ML estimates for known or invented materials:

With ML-r2SCAN+rVV10, we obtain for Cs5K5H6Cl4 [C2/m] a hole eff. mass of 5.5 m_0. Calculations on amorphous SiMgON (23.8 at.% Si, 21.1 at.% Mg, 28.1 at.% O and 27 at.% N) with ML-r2SCAN+rVV10 (remark: a learned potential made the glass) yield an elastic modulus of 152 GPa. Calculations on CeGeBr3Cl3 [R3m] with ML-r2SCAN+U yield a K0 of 11.7 GPa. Calculations on LaH3 [P-3c1] with ML-HSE06 yield a predicted band gap of 1.04 eV. With ML-r2SCAN, we obtain for RbHgGaF6 [P312] an electron effective mass m* of 0.77 m_0. Calculations on Sc7Ti5ZnN8 [Pm] with ML-r2SCAN yield a K0 of 166 GPa. Calculations on P-3m1 PtS2(0001) on P4mm BaTiO3(110) with ML-r2SCAN+rVV10 with HSE06 band edges yield a VBM of the film relative to the substrate of 1.18 eV. With ML-r2SCAN+rVV10, we obtain for Cd4Sb3Y (10-3) [P2_1] an E_vac − E_VBM of 4.59 eV.